Estimates for ideal, clean interfaces

* film of Sb2Te(0001) on Ti2AlC(0001): surrogate r2SCAN+rVV10 work of separation 2.4 J/m²
* I4/mmm SrGa4(101) on Fm-3m Rh(110): surrogate r2SCAN+rVV10 work of separation 3.8 J/m²
* Pm-3m TmIn3(110) on I4/mmm VNi3(001): surrogate r2SCAN+rVV10 work of separation 3.1 J/m²
* film of AgInS2(110) on LaOF(100): surrogate r2SCAN+rVV10 work of separation 1.1 J/m²
* film of HfH2(112) on SiO2(101) [P4_12_12]: surrogate r2SCAN+rVV10 (remark: this method failed a lab check: work of separation) work of separation 2.5 J/m²
* film of SrPd2(111) on Ta4AlC3(0001): surrogate r2SCAN+rVV10 work of separation 2.6 J/m²
* film of TiB(001) on AgCu2PS4(010): surrogate r2SCAN+rVV10 (remark: this method failed a lab check: work of separation) work of separation 2.5 J/m²
* film of Ti3InN(111) on CaF2(111): surrogate r2SCAN+rVV10 (remark: this method failed a lab check: work of separation) work of separation 0.9 J/m²
* film of Pd3Sn(110) on NbIr3(100): surrogate r2SCAN+rVV10 work of separation 4.4 J/m²
* film of hexagonal YSi2(10-11) on CdP2(100): surrogate r2SCAN+rVV10 (remark: this method failed a lab check: work of separation) work of separation 1 J/m²
* film of Nb5Se4(110) on KI(100): surrogate r2SCAN+rVV10 (remark: this method failed a lab check: work of separation) work of separation 0.4 J/m²
* film of PdCoO2(01-12) on ZrSiS(001): surrogate r2SCAN+rVV10 work of separation 0.7 J/m²
* film of Y2C3(100) on YbHg(100): surrogate r2SCAN+rVV10 work of separation 2.2 J/m²
* P63/mmc Zn(0001) on Fm-3m Na2Te(110): surrogate r2SCAN+rVV10 (remark: this method failed a lab check: work of separation) work of separation 0.6 J/m²
* P6/mmm VB2(10-12) on Pnma MoGe2(001): surrogate r2SCAN+rVV10 work of separation 3.6 J/m²
* film of LaRu2(100) on Au(100): surrogate r2SCAN+rVV10 work of separation 3 J/m²
* CuAu(101)/rutile-structured MgF2(110) interface: surrogate r2SCAN+rVV10 (remark: this method failed a lab check: a work of adhesion's change between two substrates) work of separation 0.6 J/m²
* film of LiPd(10-10) on MnTe(10-10): surrogate r2SCAN+rVV10 (remark: this method failed a lab check: work of separation) work of separation 1.7 J/m²
* film of NbC(100) on SrSn(111): surrogate r2SCAN+rVV10 work of separation 1 J/m²
* Fm-3m La(111) on P21/m PbTi3O7(001): surrogate r2SCAN+rVV10 (remark: this method failed a lab check: work of separation) work of separation 2.6 J/m²
* film of ThSe(100) on ZrN(100): surrogate r2SCAN+rVV10 work of separation 1 J/m²
* film of Co2Al9(001) on Te(10-10): surrogate r2SCAN+rVV10 (remark: this method failed a lab check: work of separation) work of separation 1.3 J/m²
* Pm-3m LaZn(110) on Ia-3 Lu2O3(110): surrogate r2SCAN+rVV10 (remark: this method failed a lab check: work of separation) work of separation 2.1 J/m²
* film of HfW2(111) on InSe(0001) [P6_3/mmc]: surrogate r2SCAN+rVV10 (remark: this method failed a lab check: work of separation) work of separation 2.3 J/m²
* film of HfRu(110) on Tm(0001): surrogate r2SCAN+rVV10 work of separation 3.4 J/m²
* film of Si(100) on Sb2Se3(100): surrogate r2SCAN+rVV10 work of separation 1.3 J/m²
* Fm-3m Rb2TeCl6(111) on R-3m SnSb2Te4(0001): surrogate r2SCAN+rVV10 work of separation 0.2 J/m²
* P-62m Pd2Si(11-21) on R3m MoS2(0001): surrogate r2SCAN+rVV10 (remark: this method failed a lab check: work of separation) work of separation 0.7 J/m²
* film of Rh(110) on CdCl2(0001): surrogate r2SCAN+rVV10 (remark: this method failed a lab check: work of separation) work of separation 0.5 J/m²
* film of WC(10-11) on NaInS2(10-14): surrogate r2SCAN+rVV10 (remark: this method failed a lab check: work of separation) work of separation 2.1 J/m²
* Fm-3m PaN(100) on Fm-3m RbCl(100): surrogate r2SCAN+rVV10 (remark: this method failed a lab check: work of separation) work of separation 0.4 J/m²
* film of InGaP2(100) [zincblende (110)] on BaHI(001): surrogate r2SCAN+rVV10 work of separation 0.2 J/m²